Properties predicted by machine learning for materials that may not exist.

According to ML-r²SCAN, Ta5Nb2(103) in Pmmm has a surface formation energy of 2.58 J m-2.
At the ML-r²SCAN+rVV10 level, C10H12N8S2Dy in C2/c shows an effective mass of a hole (m*_h) of 10.3 m₀.